Estimated by a model fitted to DFT

We ran surrogate HSE06 on the nearest-neighbour pair of the Fe_i defect and substitutional Mn on the Hf site in HfO2 (space group Pca21) (remark: shallow levels aren't counted) and found that its transition level below conduction band (+3/+2) is 4.6 eV. We ran ML-HSE06 on Ga on the C site next to a Sn atom occupying a C site in diamond (C) (remark: shallow levels aren't counted) and found that its +1/0 charge-state transition energy above the VBM is 3.11 eV. When Se on N's site next to interstitial C in wurtzite AlN is calculated with ML-predicted HSE06 (remark: shallow levels aren't counted), the transition level above valence band (+1/0) is 3.06 eV. When Se substituting for O immediately neighbouring the Y_Al substitutional defect in α-Al2O3 is calculated with ML-estimated HSE06, the E_B (neutral) is 0.16 eV. When a nearest-neighbor pair of Zr in place of one Ge atom and S in place of one O atom in quartz-type GeO2 is calculated with surrogate HSE06 (remark: shallow levels aren't counted), the +3/+2 transition level relative to the CBM (downward) is 4.69 eV. When Fe at a site normally held by Mg in the first coordination shell of Na at a site normally held by Mg in MgO (space group Fm-3m) is calculated with ML-predicted HSE06, the association energy for Fe_Mg(-1) + Na_Mg(-1) → Fe_Mg–Na_Mg(-2) is -0.4 eV. We ran ML-predicted HSE06 on Te on O's site next to interstitial Cl in fluorite CeO2 (remark: shallow levels aren't counted) and found that its E(+3/+1) − E_VBM is 1.4 eV. We ran ML-HSE06 on the Si vacancy next to Ba occupying one Si site in alpha-quartz SiO2 (space group P3221) and found that its binding energy when E_F lies at the conduction band's bottom is -1.53 eV.